Estimated by a model fitted to DFT

With surrogate DFT-HSE06, we obtain for a pair made of Sn on the In site and Ga on the P site in zincblende indium(III) phosphide (F-43m) a pairing energy for (Ga_P-Sn_In)^{+} from Ga_P^{0} + Sn_In^{+} (positive if bound) of 0.43 eV.